# ML estimates for possibly hypothetical materials

We ran ML-HSE06 hybrid DFT on monoclinic TaTiZn₂BaN₅ (Cc, monoclinic) and found that its static dielectric constant is 14.2.
We ran ML-r2SCAN meta-GGA on monoclinic RhRbF₄ (C2/c, monoclinic) and found that its static dielectric constant is 5.97.
When monoclinic Fe₂Gd₄O₉ (P2₁/c, monoclinic) is calculated with ML-r2SCAN and HSE06, the static dielectric constant is 17.2.
We ran ML-r2SCAN meta-GGA on monoclinic C₁₄H₁₄O₃ (P2₁, monoclinic) and found that its static dielectric constant is 3.79.
We ran ML-r2SCAN meta-GGA on triclinic Cd₃Ca₂SrAs₃F₃ (P1, triclinic) and found that its static dielectric constant is 19.6.
We ran ML-r2SCAN meta-GGA on ScSnTaO6 (P42nm) and found that its static dielectric constant is 21.5.
We ran ML-r2SCAN meta-GGA on monoclinic WAlSc₂CaLiN₆ (Pc, monoclinic) and found that its static dielectric constant is 16.3.
When KAgTe (Pnma) is calculated with ML-r2SCAN and r2SCAN+rVV10, the static dielectric constant is 10.4.
When monoclinic Zn₂SiS₂ (Cm, monoclinic) is calculated with ML-r2SCAN meta-GGA, the static dielectric constant is 10.0.
We ran ML-r2SCAN and r2SCAN+rVV10 on cubic La₄Ge₃S₁₂ (Ia3̄, cubic) and found that its static dielectric constant is 14.9.
When tetragonal HgCs₃Br₅ (I4/mcm, tetragonal) is calculated with ML-r2SCAN and r2SCAN+rVV10, the static dielectric constant is 7.1.
When triclinic C₆H₁₇NO₂P₂ (P1̄, triclinic) is calculated with ML-r2SCAN0, the static dielectric constant is 3.63.
We ran ML-r2SCAN and r2SCAN+rVV10 on orthorhombic BeLaCsTe₃ (Cmcm, orthorhombic) and found that its static dielectric constant is 10.8.
We ran ML-r2SCAN meta-GGA on Ba3OTe2 (P4/nmm) and found that its static dielectric constant is 15.0.
When trigonal Cu₄Zn₂VPO₁₀ (P3̄1m, trigonal) is calculated with ML-r2SCAN and HSE06, the static dielectric constant is 18.0.
When InMo3O6 (P6322) is calculated with ML-r2SCAN+U, with HSE06's ε∞, the static dielectric constant is 14.0.